SrRh2InAu (space group P4/nmm) was studied in ML-DFT (r2SCAN), where its Im ε$_{inter}$ at ħω = 1.5 eV equals 24.5.
Ag4Pd3Pt2 (space group I4/mmm) was studied in ML-DFT (r2SCAN), where its Im ε$_{inter}$ at ħω = 1.5 eV equals 21.1.
Within ML-DFT (r2SCAN), Ge$_2$Ga$_3$Te (space group C2/c, #15) is found to have an Im ε$_{inter}$ at ħω = 1.5 eV of 9.3.
Nb$_3$C$_2$ (space group C2/m, #12) was studied in ML-DFT (r2SCAN), where its Im ε$_{inter}$ at ħω = 1.5 eV equals 27.5.
ScZr$_2$NiCu$_2$In$_3$ (space group Amm2, #38) was studied in ML-DFT (r2SCAN), where its Im ε$_{inter}$ at ħω = 1.5 eV equals 25.9.
Sr$_6$C$_2$AsTe$_3$ (space group C2/m, #12) was studied in ML-r²SCAN+rVV10, where its Im ε$_{inter}$ at ħω = 1.5 eV equals 1.59.
Ta$_2$FeB (space group P4/mmm, #123) was studied in ML-DFT (r2SCAN), where its Im ε$_{inter}$ at ħω = 1.5 eV equals 25.6.
Within ML-DFT (r2SCAN), Sr$_5$PdAu$_2$O$_3$ (space group C2/m, #12) is found to have an Im ε$_{inter}$ at ħω = 1.5 eV of 6.10.
Zn$_2$Co$_2$Bi$_8$Pd$_3$ (space group Amm2, #38) was studied in ML-DFT (r2SCAN), where its Im ε$_{inter}$ at ħω = 1.5 eV equals 34.1.
CaLaZnCu$_4$Pt$_4$ (space group Pmm2, #25) was studied in ML-DFT (r2SCAN), where its Im ε$_{inter}$ at ħω = 1.5 eV equals 26.8.
LaTiPt$_6$ (space group P4/mmm, #123) was studied in ML-DFT (r2SCAN), where its Im ε$_{inter}$ at ħω = 1.5 eV equals 32.9.
Within ML-DFT (r2SCAN), Hf$_3$Zr$_3$V$_{10}$Ni$_2$Ir$_{11}$Pd$_3$ (space group R$\bar{3}$m, #166) is found to have an Im ε$_{inter}$ at ħω = 1.5 eV of 34.2.
Within ML-DFT (r2SCAN), Mg5Ru6Sn (space group Cmmm) is found to have an Im ε$_{inter}$ at ħω = 1.5 eV of 7.7.
Within ML-DFT (r2SCAN), GaMo2Zn (space group F-43m) is found to have an Im ε$_{inter}$ at ħω = 1.5 eV of 26.0.
Li$_2$Ni$_2$Ge$_2$C (space group C2/m, #12) was studied in ML-DFT (r2SCAN), where its Im ε$_{inter}$ at ħω = 1.5 eV equals 16.1.
Within ML-DFT (r2SCAN), Sc$_6$ZnCrGaCo$_4$Ni$_9$ (space group P4/mmm, #123) is found to have an Im ε$_{inter}$ at ħω = 1.5 eV of 28.0.
Within ML-DFT (r2SCAN), AlRuIrGe$_2$ (space group I$\bar{4}$m2, #119) is found to have an Im ε$_{inter}$ at ħω = 1.5 eV of 15.0.
BaRh6Sn6 (space group Immm) was studied in ML-DFT (r2SCAN), where its Im ε$_{inter}$ at ħω = 1.5 eV equals 23.2.
Within ML-DFT (r2SCAN), Nb$_2$AlB$_2$ (space group P4/mbm, #127) is found to have an Im ε$_{inter}$ at ħω = 1.5 eV of 20.1.
Within ML-DFT (r2SCAN), BaPd2SiBi (space group P4/nmm) is found to have an Im ε$_{inter}$ at ħω = 1.5 eV of 16.4.
YCo$_4$SnGa$_2$ (space group R$\bar{3}$m, #166) was studied in ML-DFT (r2SCAN), where its Im ε$_{inter}$ at ħω = 1.5 eV equals 24.4.
Within ML-DFT (r2SCAN), Y14WPt (space group Cmmm) is found to have an Im ε$_{inter}$ at ħω = 1.5 eV of 22.3.
Within ML-DFT (r2SCAN), CuZn$_5$Ge$_4$ (space group C2/m, #12) is found to have an Im ε$_{inter}$ at ħω = 1.5 eV of 35.7.
Within ML-DFT (r2SCAN), ErTmMg$_4$Au$_2$N$_2$ (space group P4/mmm, #123) is found to have an Im ε$_{inter}$ at ħω = 1.5 eV of 11.0.
Within ML-DFT (r2SCAN), InNiAu2 (space group I-4m2) is found to have an Im ε$_{inter}$ at ħω = 1.5 eV of 19.3.
Within ML-DFT (r2SCAN), Mg$_3$Au$_4$Sn (space group R$\bar{3}$, #148) is found to have an Im ε$_{inter}$ at ħω = 1.5 eV of 38.9.
Within ML-DFT (r2SCAN), TiFeAl$_6$ (space group P4/mmm, #123) is found to have an Im ε$_{inter}$ at ħω = 1.5 eV of 27.0.
Within ML-DFT (r2SCAN), Ir$_2$Zn$_2$B (space group Cmcm, #63) is found to have an Im ε$_{inter}$ at ħω = 1.5 eV of 16.8.
Ca$_2$PtAsN (space group Amm2, #38) was studied in ML-r²SCAN+rVV10, where its Im ε$_{inter}$ at ħω = 1.5 eV equals 4.61.
YbCuIn6 (space group R-3m) was studied in ML-DFT (r2SCAN), where its Im ε$_{inter}$ at ħω = 1.5 eV equals 38.4.
Zr$_3$Fe$_2$AuZn$_3$ (space group P$\bar{6}$2m, #189) was studied in ML-DFT (r2SCAN), where its Im ε$_{inter}$ at ħω = 1.5 eV equals 25.2.
Mn$_5$Ru$_3$ (space group Cmmm, #65) was studied in ML-DFT (r2SCAN), where its Im ε$_{inter}$ at ħω = 1.5 eV equals 39.8.